Wherever a method is named below, the value is a machine-learned estimate of what it would give, not a calculation or measurement. Some random noise has been added.

Our surrogate r2SCAN+rVV10 estimate of the relaxed work of separation for CoAl (110) bonded to TiSi2 (111) (C54 structure) with an amount of hydrogen equivalent to 2/3 ML in between (remark: this method has passed no lab check, and failed one on pairs that react) is 1.4 J/m².
Applied to Ru (0001) bonded to HfO2 (111) (baddeleyite structure) with 1/2 ML of carbon in between (remark: not checked against measurements), surrogate DFT (r2SCAN) gives the relaxed work of separation as 1.1 J/m².
Method: surrogate DFT (r2SCAN); property: relaxed work of separation (cost per unit area of detaching the film, with the impurity on the more favourable face); structure: the Ru (0001)/IrSi (011) (MnP structure) interface with a sheet density of 7.0e14 hydrogen atoms per cm² (remark: not checked against measurements); value: 2.5 J/m².
The predicted work of adhesion (energy per area to part the interface into relaxed surfaces, leaving the impurity where the energy is lower) for Au (111) bonded to NbN (001) (rock salt structure) with 9.4 atoms of hydrogen per square nanometre in between (remark: this method has passed no lab check, and failed one on pairs that react), using surrogate r2SCAN+rVV10, is 1.2 J/m².
This section concerns the Al (111)/MoSi2 (001) (molybdenum disilicide structure) interface with sulfur at 0.92 monolayer coverage (remark: not checked against measurements), whose relaxed film-substrate work of separation in surrogate DFT (r2SCAN) is about 1.20 J/m².
